Properties predicted by machine learning for known or invented materials (not simulated directly).

[ML-r²SCAN with HSE06 band edges] orthorhombic MgTe2O5 (Pbcn, no. 60), Fe substituting for Mg, in the growth environment that most promotes this defect (remark: further charges may be stable): defect formation energy at the valence band maximum (q = -1) = 3.8 eV